Calculated results with some random noise added

crystal; symmetry; case; method; remark; result
ZnO; P63mc; Au migration by the interstitial mechanism, wurtzite, charge +1; approximate r²SCAN; -; migration barrier (in all three dimensions) 1.25 eV
monoclinic Ga2O3; -; defect pair of Zn substituting for Ga and Cl substituting for O (ZnGa–ClO); approximate HSE06; -; transition level above valence band (+1/0) 0.82 eV
monoclinic ordered Hf0.5Zr0.5O2; No. 7; defect pair of the O vacancy and Y substituting for Hf (VO–YHf), alloy in an ordered configuration; approximate HSE06; the host may rearrange around Y_Hf(+1); binding energy (positive if they attract) (Fermi level at the host's own trapped hole's level) 0.08 eV
cubic Y2O3; Ia-3; Ca on Y's site next to Zr on Y's site; approximate HSE06; -; transition level above valence band (+1/0) 0.89 eV
orthorhombic HfO2; No. 29; defect pair of the O vacancy and N substituting for O (VO–NO); approximate HSE06; "N_O–v_O(+6) may not be converged; N_O–v_O(+5) may not be converged; a level of N_O–v_O may be missing"; transition level above valence band (+6/+5) 1.3 eV
3C-SiC; -; N(i) migration, +1 charge state, unpaired electrons: 2; approximate r²SCAN; "If the spin changes on the way, to 0 unpaired electrons, the barrier in r2SCAN could be as low as 1.42 eV; If the spin changes on the way, to 0 unpaired electrons, the barrier in HSE06 could be as low as 1.19 eV"; migration barrier (in all three dimensions) 3.15 eV